About these data: all values are estimated by a machine-learned model of the named method and are neither calculated nor measured. Some random noise has been added.

The estimated r2SCAN+rVV10 number for the relaxed work of separation (cost per unit area of detaching the film, with the impurity on the more favourable face) of a film of NiAl(110) on Hf-ended orthorhombic perovskite-type SrHfO3(101) with 1.2e15 atoms/cm² of H at the interface (remark: this method failed a lab check: a work of adhesion's change between two substrates) is about 1.0 J/m².
For the Ta(110)/scheelite-type LiYF4(101) interface with 1.3e15 atoms/cm² of B (remark: not checked against measurements), the estimated r2SCAN work of separation (relaxed, with the impurity staying on whichever surface gives the lower energy) is about 0.3 J/m2.
Estimated r2SCAN puts the relaxed work of separation (impurity left on the energetically preferred surface) for the Zn(0001)/LaScO3(100) (orthorhombic perovskite structure) junction incorporating 3.6 atoms of H per square nanometre (remark: not checked against measurements) at about 0.8 J/m².
Checked the estimated r2SCAN+rVV10 work of separation after relaxation for fluorite-type ThO2(110) coated with Cr(110), with 3.0e14 atoms/cm² of C at the boundary (remark: this method failed a lab check: a work of adhesion's change between two substrates) and got about 1.18 J/m².
Based on estimated r2SCAN, the relaxed adhesion energy (work per area to split the interface, minimized over which surface keeps the impurity) for the Sb(0001)-on-CuAl2-type W2B(101) interface carrying F at an areal density of 7.9 nm^-2 (remark: not checked against measurements) is estimated at about 0.10 J/m2.
Q: What is the estimated r2SCAN+rVV10 work of separation after relaxation for O-ended PtCoO2(0001) (delafossite structure) covered first with 0.90 ML of Cl and then with Au(001) (remark: this method has passed no lab check, and failed one on pairs that react)? A: 0.4 J/m2.
When a film of Pb(111) on rhombohedral trifluoride-type AlF3(01-12) with 0.89 ML of C at the interface (remark: this method failed a lab check: a work of adhesion's change between two substrates) is treated with estimated r2SCAN+rVV10, the impurity-modified work of separation is 0.5 J/m².
For the relaxed separation work of Ti(0001) on NbO(110) (niobium monoxide structure) with N impurities at 1.2e15 cm⁻² trapped beneath the film (remark: not checked against measurements), estimated r2SCAN yields about 2.7 J/m².
Within the estimated r2SCAN approximation, the work of separation (relaxed separated slabs minus the joined interface, per unit area, with the impurity on its preferred side) for W(110) on TaN-ended tungsten carbide-type TaN(10-11) with O at a coverage of 0.83 ML between them (remark: not checked against measurements) takes the value 1.61 J/m2.
According to estimated r2SCAN+rVV10, the work of separation (relaxed, with the impurity staying on whichever surface gives the lower energy) for RuAl(110)/NbB(111) (CrB structure) with 0.40 ML of H between film and substrate (remark: this method has passed no lab check, and failed one on pairs that react) equals 3.1 J/m2.
Here the relaxed separation work (lower of the values for leaving the impurity on the film or on the substrate) for an overlayer of Ru(0001) on baddeleyite-type HfO2(111) with H impurities at 7.2e14 cm⁻² at the buried interface (remark: this method failed a lab check: a work of adhesion's change between two substrates) is given by estimated r2SCAN+rVV10 as 1.1 J/m².
For the relaxed separation work (lower of the values for leaving the impurity on the film or on the substrate) for the Tl(0001)/HfO2(210) (polar orthorhombic hafnia structure) boundary decorated with N at 4.4 atoms per nm² (remark: this method failed a lab check: a work of adhesion's change between two substrates), the estimated r2SCAN+rVV10 value is 0.43 J/m².
We consider the Pd(001)/RuO2(110) (rutile structure) interface after the addition of 9.2e14 C atoms per square centimetre (remark: not checked against measurements), for which the estimated r2SCAN relaxed film-substrate work of separation is about 1.7 J/m².
Checked the estimated r2SCAN separation energy per unit area (after relaxation, impurity kept on the side that minimizes the energy) for the Ni(001)/ZrO2(-111) (baddeleyite structure) junction incorporating 11.3 atoms of H per square nanometre (remark: not checked against measurements) and got 0.5 J/m2.
The estimated r2SCAN+rVV10 data give the interfacial work of separation (both surfaces relaxed, impurity retained by the one that binds it more strongly) for Ga(010) on TaB(111) (CrB structure) with F at 1.19 monolayer coverage trapped beneath the film (remark: this method has passed no lab check, and failed one on pairs that react) as about 1.28 J/m².
The estimated r2SCAN relaxed film-substrate work of separation for Ta(110) bonded to MoSi-ended A15-type Mo3Si(001) with a sheet density of 1.3e15 Si atoms per cm² in between (remark: not checked against measurements) is 3.22 J/m2.
For the interface between Rh(001) and TiO2(110) (rutile structure) containing N impurities at 1.4e15 cm⁻² (remark: this method failed a lab check: a work of adhesion's change between two substrates), the interfacial work of separation at the estimated r2SCAN+rVV10 level of theory is about 0.4 J/m².
